Estimated by a model fitted to DFT

compound  symmetry  case  functional  result
polar orthorhombic HfO2  -  Mn_Hf-Mn_Hf complex  ML-estimated HSE06  complex binding energy for total charge 0 0.34 eV
cubic BAs  F-43m  single Ga atom replacing As immediately neighbouring the B vacancy  ML-predicted HSE06  pair binding energy for a Fermi level at the valence band's top 2.01 eV
monoclinic ZrO2  -  As_Zr-N_O pair  ML-predicted HSE06  complex binding energy for total charge +2 1.07 eV
alpha-Al2O3  R-3c  interstitial Co next to interstitial N  ML-estimated HSE06  binding energy (positive if they attract) (between neutral defects) 4.25 eV
4H-SiC  -  interstitial Na paired with an O interstitial  surrogate HSE06  complex binding energy with E_F at the conduction band's bottom 1.44 eV
HfSiO4  I41/amd  Sn_Si substitutional defect adjacent to Sn occupying one Hf site  surrogate HSE06  binding energy evaluated at the conduction band's bottom -2.54 eV
B4 ZnO  -  Na on Zn's site next to Ti on Zn's site  estimated HSE06  complex binding energy for total charge +1 1.13 eV
zinc-blende AlAs  -  C occupying one As site adjacent to a single Hf atom replacing Al  ML-predicted HSE06  neutral complex dissociation energy 2.56 eV
zinc-blende GaP  F-43m  nearest-neighbour configuration of the Li interstitial and F substituting for P  ML-estimated HSE06  association energy for F_P(+1) + Li_i(+1) → F_P–Li_i(+2) -0.07 eV
A-La2O3  -  F on the O site paired with a K_i interstitial  surrogate HSE06  binding energy (positive if they attract) (F_O(+1) + K_i(+1) → F_O–K_i(+2)) -0.08 eV
C  Fd-3m  nearest-neighbor pair of a lithium interstitial and a N_C substitution  estimated HSE06  binding energy (Fermi level at the valence band's top) -0.99 eV
bixbyite In2O3  Ia-3  nearest-neighbour configuration of substitutional Br on the O site and one Hf atom in place of a host In atom  ML-HSE06  Fermi-level-dependent binding energy at mid-gap -0.55 eV
wurtzite BeO  -  La_Be-F_i pair  surrogate HSE06  E_B (neutral) 7.72 eV
molybdenite (MoS2)  P63/mmc  vacant Mo site beside K at a Mo site  ML-predicted HSE06  binding energy with pair and constituents neutral 3.22 eV
c-BN  -  first-neighbour pair formed by Hf substituting for B and a single N vacancy  ML-HSE06  binding energy of the -1 complex 5.79 eV
orthorhombic Si2N2O  -  Be_Si-F_O complex  ML-predicted HSE06  pair binding energy (Be_Si(-2) + F_O(-1) → Be_Si–F_O(-3)) -1.23 eV